## Sr6N3HBr2 (P1), (100) surface
ML-DFT-r2SCAN results
VBM depth below vacuum: 3.43 eV

## Sr2Ca(BO3)2 (C2/m), (001) surface
ML-DFT-r2SCAN results
VBM depth below vacuum: 4.25 eV

## La2Te3(0001) slab (No. 166)
ML-r2SCAN+rVV10 results
VBM depth below vacuum: 6.38 eV

## Al2BaSb4(001) slab (No. 62)
ML-DFT-r2SCAN results
VBM depth below vacuum: 4.06 eV

## Zn4HgSe5(100) slab (No. 82)
ML-r2SCAN+rVV10 results
VBM depth below vacuum: 5.86 eV

## Hg2CaSrF8(101) slab (No. 130)
ML-DFT-r2SCAN results
VBM depth below vacuum: 7.57 eV

## Mn3BaLi2O8(111) slab (No. 212)
ML-DFT-r2SCAN results
VBM depth below vacuum: 4.54 eV

## TeSe3O6F6(0001) slab (No. 148)
ML-DFT-r2SCAN results
VBM depth below vacuum: 7.90 eV

## Sr2ZrTa2TiO11 (C2/c), (110) surface
ML-DFT-r2SCAN results
VBM depth below vacuum: 6.49 eV

## ScIn2GeBi2SbO12(01-12) slab (No. 146)
ML-DFT-r2SCAN results
VBM depth below vacuum: 5.99 eV

## Mg3BiO5(001) slab (No. 58)
ML-r2SCAN+rVV10 results
VBM depth below vacuum: 5.15 eV

## C26H28Cl2CuN4Se4(001) slab (No. 2)
ML-r2SCAN+rVV10 results
VBM depth below vacuum: 5.03 eV